Estimates, from a fitted model

# ML-estimated effective mass [m₀]; ML-estimated bulk modulus K [gigapascals]
germanium antimonide (GeSb), 0.20 41
La₀.₉₅Ce₀.₀₅H₀.₉₂I₂, 4.9 26
Li₄La₃TaZnO₁₀, 2.0 110
Pb₀.₉₁Sn₀.₀₉Se [Fm-3m], 0.048 52
HfCuO₃, 6.4 130
chlorine monoxide (ClO) [Aea2], 2.3 6.4
NaAuI4, 0.71 14
Pb₀.₆₅Ge₀.₃₅Se [Fm-3m], 0.063 52
Cs₂MgSi₂As₄, 0.76 22